Rough figures, taken from calculations and perturbed at random

approximate HSE06 run on monoclinic HfO2 (P21/c), Al replacing a Hf atom next to Nb in place of one Hf atom finished: binding energy of the neutral pair = 3.44 eV
approximate HSE06 run on diamond-cubic Ge, V_Ge-H_i pair finished: binding energy when E_F lies at mid-gap = 1.52 eV
approximate HSE06 run on 4H-SiC, Ge replacing a Si atom next to a C vacancy finished: association energy for Ge_Si(0) + v_C(+2) → Ge_Si–v_C(+2) = 0.46 eV
approximate HSE06 run on cubic diamond (C), As on C's site next to O on C's site finished: ε(+2/+1) above the valence band maximum = 0.37 eV